ML-r2SCAN+rVV10 with HSE06 band edges predicts that LaSn3(110) (Pm-3m) deposited on HfO2(10-1) (P21/c), fit 2 (remark: this method failed a lab check) has an electron barrier of 1.44 eV.
ML-r2SCAN+U predicts that the (001) surface of monoclinic RuSb3O9 in #15 (from the bulk band edges) has an ionization energy of 6.11 eV.